Within an ML model of a learned potential, glassy Te₀.₆₃Se₀.₂₃Si₀.₁₄ is found to have a density of 4.80 g/cm³. trihafnium tetranitride (I-43d) was studied in ML-r2SCAN (remark: without LO-TO splitting), where its top optical phonon equals 694 cm-1. YZr₂ScTi₂Ag₂Te₁₂ (Amm2) was studied in ML-r2SCAN, where its phonon-limited resistivity at 300 K equals 97 μΩ cm. Within ML-r2SCAN, TiFeIrAl (F-43m) (remark: without LO-TO splitting) is found to have a top optical phonon of 345 cm-1. the interface of Ca₀.₅Ba₀.₅ZrO₃ with lanthanum scandate on a (001) LSAT substrate was studied in an ML model of a dielectric-dependent hybrid + SOC (remark: this method failed a lab check), where its electron barrier from the first layer into the second equals 1.23 eV. The (21-31) surface of LaMg₇ intermetallic (P-6m2) was studied in ML-r2SCAN, where its work function equals 3.48 eV. Within ML-r²SCAN+rVV10, glassy Te₀.₄₃Si₀.₃₇Ga₀.₂O₁.₉ (remark: a learned potential made the glass) is found to have a density of 4.23 g/cm³. actinium zinc silicide (AcZn₂Si₂) (I4/mmm) was studied in ML-r2SCAN, where its shear modulus equals 44.3 GPa. Within ML-r²SCAN with HSE06's shift, glassy Se₀.₇₅Sb₀.₁₇Ge₀.₀₈ (remark: a learned potential made the glass; this method failed a lab check) is found to have an estimated Tauc gap of 1.40 eV. Within ML-r2SCAN, Na₃Li₃TaNbO₈ (I-43m) (at T = 300 K) is found to have an isotopically pure lattice thermal conductivity of 2.68 W/(m K). K2TlGaTe4 (I-42m) was studied in ML-r²SCAN+rVV10, where its mean electron mass equals 0.28 m_e. Within ML-r2SCAN, crystalline Pt₃Al in contact with a-ZrO₂ (remark: a learned potential made the glass; this method failed a lab check) is found to have an effective work function of 4.84 eV.